# Properties predicted by machine learning for possibly hypothetical materials (not simulated directly)

When La6PdAu (space group I4/mmm) is calculated with ML-DFT (r2SCAN), the N(E_F) is 1.02 per eV per atom.
We ran ML-DFT (r2SCAN) on orthorhombic AlPd₅Sc₂ (space group Pbam) and found that its N(E_F) is 0.665 per eV per atom.
When trigonal La₃Mn₃Ni₁₉Sb₁₅ (space group P-3m1) is calculated with ML-DFT (r2SCAN), the N(E_F) is 0.468 per eV per atom.
We ran ML-DFT (r2SCAN) on tetragonal Ni₂P₂Tb (space group I4/mmm) and found that its N(E_F) is 0.283 per eV per atom.
When orthorhombic Au₃Ba₂IrSr₂ (space group Pmm2) is calculated with ML-DFT (r2SCAN), the N(E_F) is 0.516 per eV per atom.
We ran ML-DFT (r2SCAN) on cubic Ga₆Ge₆Ho₄Ni (space group Im-3m) and found that its N(E_F) is 0.295 per eV per atom.
We ran ML-DFT (r2SCAN) on monoclinic B₂BaLaO₆ (space group C2/c) and found that its N(E_F) is 0.362 per eV per atom.
When tetragonal In₆LaPt₄ (space group I-42m) is calculated with ML-DFT (r2SCAN), the N(E_F) is 0.204 per eV per atom.
When tetragonal Cu₄LaMg₈ (space group I4/mmm) is calculated with ML-DFT (r2SCAN), the N(E_F) is 0.536 per eV per atom.
When cubic AlTe₃Zr₃ (space group I4₁32) is calculated with ML-r2SCAN+rVV10, the N(E_F) is 0.424 per eV per atom.
We ran ML-DFT (r2SCAN) on cubic CuFeNb (space group I-43m) and found that its N(E_F) is 0.73 per eV per atom.
When Rh4AlGa5 (space group C2/m) is calculated with ML-DFT (r2SCAN), the N(E_F) is 0.333 per eV per atom.
When Pa3I4 (space group R-3) is calculated with ML-DFT (r2SCAN), the N(E_F) is 0.572 per eV per atom.
When Nb2Mn4Co3C3 (space group P3m1) is calculated with ML-DFT (r2SCAN), the N(E_F) is 0.434 per eV per atom.
We ran ML-r2SCAN+rVV10 on Ti4SnTe8 (space group P2/c) and found that its N(E_F) is 0.417 per eV per atom.
When tetragonal Er₂Ir₂MgNi₃Si₂ (space group P4/mbm) is calculated with ML-DFT (r2SCAN), the N(E_F) is 0.387 per eV per atom.